Pb(001)/CaZrO3(001) interface; ML-r2SCAN+rVV10 (remark: this method failed a lab check); work of interfacial separation per unit area: 0.5 J m-2